Estimates, from a fitted model

compound | ML-estimated formation enthalpy [eV/atom]
TiLa2 | -0.01
PdY | -0.86
Er4Sb3 | -1.12
HClO4 | -0.26
In7Cu3 | -0.06
Tl6SeBr4 | -0.74
Ag3B4F | -0.27
NaReS4 | -0.59
B2SO2 | -1.89
Nd2Al2Si3H24 | -0.10
Nb4P3 | -0.91
MgSb | -0.37
Cd4Ce | -0.27
Ta4Mo5 | -0.18
CCoS3 | -0.20
MnSiNi2 | -0.44
MnRh4Pb3 | -0.22
rhombohedral CsPF6 (R-3) | -3.01
ZnFe(SiO3)2 | -2.57
PbCd2K16Cl6O8 | -1.70
FZr3 | -1.40
LaCo2 | -0.10
Fe2TlGe | 0.08
TeO | -0.81